Machine-learning estimates, not calculations

* tetragonal SrTiO3 (I4/mcm), In on Ti's site next to Mn on Sr's site: ML-estimated HSE06 hybrid DFT binding energy (positive if they attract) (In_Ti(-1) + Mn_Sr(0) → In_Ti–Mn_Sr(-1)) 0.01 eV
* α-Al2O3 (R-3c), B on Al's site next to interstitial Li: surrogate HSE06 hybrid DFT binding energy (positive if they attract) (between neutral defects) 2.11 eV
* zinc-blende Si0.5Ge0.5, complex formed by substitutional O on the Ge site and a Be interstitial (O_Ge–Be_i), ordered alloy: ML-HSE06 hybrid DFT binding energy (positive if they attract) (Fermi level at mid-gap) 1.81 eV
* ZnO (zinc monoxide), complex formed by substitutional Zr on the Zn site and a H interstitial (Zr_Zn–H_i): estimated HSE06 hybrid DFT binding energy (positive if they attract) (between neutral defects) -0.37 eV
* GaN (gallium mononitride), complex formed by substitutional Cd on the Ga site and substitutional Y on the Ga site (Cd_Ga–Y_Ga): estimated HSE06 hybrid DFT binding energy (positive if they attract) (Fermi level at the conduction band's bottom) 0.01 eV
* tungstenite (tungsten(IV) sulfide) (P6_3/mmc), complex formed by substitutional Cd on the W site and substitutional Ge on the W site (Cd_W–Ge_W): estimated HSE06 hybrid DFT binding energy (positive if they attract) (Fermi level at mid-gap) -0.13 eV
* C (carbon) (Fd-3m), complex formed by K at a substitutional site and a Co interstitial (K_C–Co_i): estimated HSE06 hybrid DFT binding energy (positive if they attract) (between neutral defects) 5.74 eV
* monoclinic gallium sesquioxide, complex formed by a H interstitial and a N interstitial (H_i–N_i): surrogate HSE06 hybrid DFT binding energy (positive if they attract) (H_i(+1) + N_i(+2) → H_i–N_i(+3)) -0.53 eV
* quartz (silicon(IV) oxide) (P3_221), complex formed by substitutional Se on the O site and a K interstitial (Se_O–K_i): estimated HSE06 hybrid DFT binding energy (positive if they attract) (between neutral defects) 0.56 eV
* alpha-SnO (P4/nmm), Ta on Sn's site next to Y on Sn's site: ML-predicted HSE06 hybrid DFT binding energy (positive if they attract) (between neutral defects) -0.16 eV
* Ge (germanium), complex formed by P at a substitutional site and a Fe interstitial (P_Ge–Fe_i): ML-estimated HSE06 hybrid DFT binding energy (positive if they attract) (P_Ge(+1) + Fe_i(+1) → P_Ge–Fe_i(+2)) -0.27 eV
* monoclinic hafnium(IV) oxide (P2_1/c), complex formed by substitutional Mg on the Hf site and substitutional P on the O site (Mg_Hf–P_O): estimated HSE06 hybrid DFT binding energy (positive if they attract) (Mg_Hf(-2) + P_O(+3) → Mg_Hf–P_O(+1)) 2.98 eV
* zinc-blende GaAs (F-43m), interstitial H next to interstitial vanadium (V, which isn't a vacancy): ML-predicted HSE06 hybrid DFT binding energy (positive if they attract) (H_i(-1) + vanadium_i(+1) → H_i–vanadium_i(0)) 1.36 eV
* 4H-SiC (P63mc), Hf on Si's site next to a vacancy of Si: estimated HSE06 hybrid DFT binding energy (positive if they attract) (Fermi level at mid-gap) 0.41 eV
* hexagonal La2O3 (P-3m1), vacancy of La next to interstitial K: surrogate HSE06 hybrid DFT binding energy (positive if they attract) (v_La(-3) + K_i(+1) → v_La–K_i(-2)) 1.72 eV
* α-quartz germanium(IV) oxide (P3_121), complex formed by substitutional La on the Ge site and substitutional W on the Ge site (La_Ge–W_Ge): ML-estimated HSE06 hybrid DFT binding energy (positive if they attract) (La_Ge(+1) + W_Ge(+2) → La_Ge–W_Ge(+3)) -0.26 eV
* AlN (aluminium nitride), complex formed by substitutional In on the Al site and substitutional Mn on the Al site (In_Al–Mn_Al): ML-HSE06 hybrid DFT binding energy (positive if they attract) (Fermi level at the conduction band's bottom) -0.02 eV
* AlAs (aluminium arsenide), complex formed by substitutional C on the Al site and a Fe interstitial (C_Al–Fe_i): ML-HSE06 hybrid DFT binding energy (positive if they attract) (C_Al(+1) + Fe_i(0) → C_Al–Fe_i(+1)) 0.58 eV
* zinc-blende CdTe (F-43m), Br on Te's site next to Br on Te's site: ML-predicted HSE06 hybrid DFT binding energy (positive if they attract) (Br_Te(+1) + Br_Te(+1) → Br_Te–Br_Te(+2)) -0.14 eV
* diamond cubic Si (Fd-3m), Sb on Si's site next to interstitial Na: ML-HSE06 hybrid DFT binding energy (positive if they attract) (between neutral defects) -0.05 eV
* anatase titanium(IV) oxide, complex formed by substitutional Be on the Ti site and substitutional La on the Ti site (Be_Ti–La_Ti): ML-HSE06 hybrid DFT binding energy (positive if they attract) (Fermi level at the host's own trapped hole's level) 1.08 eV
* cubic boron monoarsenide, complex formed by substitutional C on the B site and a Fe interstitial (C_B–Fe_i): estimated HSE06 hybrid DFT binding energy (positive if they attract) (C_B(0) + Fe_i(0) → C_B–Fe_i(0)) 0.81 eV
* rutile tin(IV) oxide, complex formed by substitutional Al on the Sn site and substitutional Sr on the Sn site (Al_Sn–Sr_Sn): ML-HSE06 hybrid DFT binding energy (positive if they attract) (Al_Sn(0) + Sr_Sn(0) → Al_Sn–Sr_Sn(0)) 1.32 eV
* GaP (gallium monophosphide), complex formed by substitutional In on the Ga site and substitutional Re on the Ga site (In_Ga–Re_Ga): estimated HSE06 hybrid DFT binding energy (positive if they attract) (In_Ga(0) + Re_Ga(+2) → In_Ga–Re_Ga(+2)) 0.07 eV